Source of all values: a machine-learned model estimating the named method's output, not calculations or measurements. Some random noise has been added.

According to ML-estimated HSE06, the pair binding energy for the nearest-neighbour configuration of a single Fe interstitial and the Mn-on-Cd substitution in CdTe (F-43m) (remark: all defects neutral) equals 2.2 eV.
Using ML-estimated HSE06, we find that the binding energy for Sr at a site normally held by B and the V_B defect on neighbouring sites in cubic BN (remark: all defects neutral) is 2.63 eV.
We report the ML-estimated HSE06 defect-defect binding energy for one S atom in place of a host As atom with Ta on the B sublattice as its nearest neighbour in zinc-blende BAs (remark: all defects neutral) as 1.9 eV.
With the ML-estimated HSE06 functional, the binding energy (drop in energy from two distant neutral defects to one neutral pair) for Pt occupying one Zr site adjacent to a single Zr vacancy in ZrO2 works out to 0.8 eV.
The ML-estimated HSE06 result for the binding energy (drop in energy from two distant neutral defects to one neutral pair) of the B adatom and vanadium at a site normally held by Mo on neighbouring sites in monolayer MoSe2 is 1.5 eV.
For the neutral-pair binding energy (positive when the pair is more stable than its separate neutral parts) of Sb on the W sublattice and interstitial O on neighbouring sites in WSe2 (P63/mmc), ML-estimated HSE06 yields about 0.65 eV.
